Provenance: each value below was estimated by a machine-learned model emulating the named method, and none was calculated or measured. Some random noise has been added.

System: Ga(010) in contact with B-type pentoxide-type Nb2O5(111) across an interface containing 6.0e14 H atoms per square centimetre (remark: not checked against measurements); functional: ML-r2SCAN; separation energy per unit area (after relaxation, impurity kept on the side that minimizes the energy): about 0.6 J/m².
The ML-r2SCAN prediction for the work of adhesion (energy per area to part the interface into relaxed surfaces, leaving the impurity where the energy is lower) of Pd(111) on SrSnO3(001) (orthorhombic perovskite structure) with a sheet density of 5.4e14 Cr atoms per cm² between them (remark: not checked against measurements) is 2.0 J/m².
For the Re(0001)/tetragonal zirconia-type HfO2(101) interface after the addition of 1.1e15 O atoms per square centimetre (remark: this method failed a lab check: a work of adhesion's change between two substrates), ML-r2SCAN+rVV10 gives the relaxed adhesion energy (work per area to split the interface, minimized over which surface keeps the impurity) as 1.0 J/m².
ML-r2SCAN relaxed interfacial work of separation for Sb(0001) in contact with TaN-ended Ta2N(-12-11) (ε-Fe2N structure) across an interface containing a sheet density of 9.8e14 N atoms per cm² (remark: not checked against measurements): about 0.0 J/m2.
Within the ML-r2SCAN+rVV10 approximation, the relaxed adhesion energy (work per area to split the interface, minimized over which surface keeps the impurity) for rock salt-type TaN(110) coated with W(110), with Mn at 13.5 atoms per nm² at the boundary (remark: this method has passed no lab check, and failed one on pairs that react) takes the value about 5.4 J/m².
Applied to an overlayer of Fe(110) on Sn-ended 211 MAX-type Zr2SnC(0001) with 13.8 atoms/nm² of N at the buried interface (remark: not checked against measurements), ML-r2SCAN gives the interfacial work of separation as about 0.2 J/m2.
When the Cu(111)-on-MnP-type NiGe(111) interface carrying B at 1/3 monolayer coverage (remark: this method has passed no lab check, and failed one on pairs that react) is treated with ML-r2SCAN+rVV10, the separation energy per unit area (after relaxation, impurity kept on the side that minimizes the energy) is about 2.8 J/m2.
Checked the ML-r2SCAN relaxed work of adhesion for Ir(001) on β-gallia-type Ga2O3(100) with O at 12.8 atoms per nm² where the two meet (remark: not checked against measurements) and got 0.0 J/m2.
Turning to an overlayer of Pd(001) on Sr-ended orthorhombic perovskite-type SrHfO3(101) with 3.0 atoms/nm² of C at the buried interface (remark: this method failed a lab check: a work of adhesion's change between two substrates), the ML-r2SCAN+rVV10 relaxed work of separation (impurity left on the energetically preferred surface) amounts to about 1.4 J/m².
Question: For CoAl(110) on V-ended VB2(0001) (aluminium diboride structure) with 2.4e14 C atoms per square centimetre trapped beneath the film (remark: not checked against measurements), what is the relaxed work of separation (impurity left on the energetically preferred surface) in ML-r2SCAN? Answer: 4.5 J/m2.
Estimated relaxed interfacial work of separation for Ta2O5(100) (B-type pentoxide structure) covered first with 2.5 atoms of B per square nanometre and then with Co(0001) (remark: not checked against measurements) (ML-r2SCAN): about 1.4 J/m².
For the Ir(111)/B-ended TiB2(0001) (aluminium diboride structure) interface with a sheet density of 7.2e14 Mn atoms per cm² (remark: not checked against measurements), the ML-r2SCAN interfacial work of separation is 3.55 J/m2.
Within the ML-r2SCAN approximation, the interfacial work of separation (both surfaces relaxed, impurity retained by the one that binds it more strongly) for Sc-ended aluminium diboride-type ScB2(0001) covered first with S at an areal density of 13.5 nm^-2 and then with Bi(0001) (remark: not checked against measurements) takes the value 0.15 J/m².
